Estimates, from a fitted model

# ML-estimated melting temperature [K]; ML-estimated thermal conductivity [W/(m K)]; ML-estimated energy of formation [eV/atom]
C21H20F2N2Se: 490 2.79 -0.04
CePd₃Sn: 1400 4.56 -0.8
Sr₂ZnSn₂O₇: 1900 2.34 -2.4
CaCd₃: 950 48.2 -0.29
Cs₆Rb₃LaTb₂Cl₁₈: 1100 0.60 -2.5
Ca₀.₄F₂Sr₀.₆: 1600 3.95 -4.2
Sr₃Fe₈As₂O₂₀: 1600 2.85 -2.0
Sc₅Au₃: 1700 6.5 -0.72
Pr18Te2Cl3N9O16: 1900 2.01 -2.8
K0.32Cs0.68Cl: 890 0.87 -2.3
Eu₃Cr₁₀As₉: 1500 3.30 -0.56
Sr₃MoO₆: 2300 1.93 -2.9
SiAg₃: 1000 48.1 0.04
AlSiPd: 1300 28.9 -0.57
F₂: 78 2.33 -0.22
Sn₃P₂O₁₁: 1600 8.3 -2.2
MgSi2: 1100 15.0 -0.03
NbGe: 2000 15.6 -0.48
Ba₂CoBiO₅: 1600 1.47 -2.1
Cs2Er2Ni3S7: 1500 1.29 -1.4
Bi₂Cl₉K₃: 780 0.476 -1.6
Sc₅₇Ir₁₃: 1600 2.26 -0.54
Gd₆InPd₂ (#71): 1300 5.3 -0.61
Cs2Se: 920 0.78 -1.3
SnRu (Pm-3m): 1800 33.2 -0.21
TbAlCl6: 650 1.07 -2.2
K₂BaSiAu₅: 1200 12.1 -0.46
NaSmO2: 2200 4.15 -3.0
Y₂In₁₇: 700 30.9 -0.26
BaP (#221): 1500 1.90 -1.2
Sc57Fe13: 1400 6.8 -0.13
NaTbO2: 2200 4.65 -3.1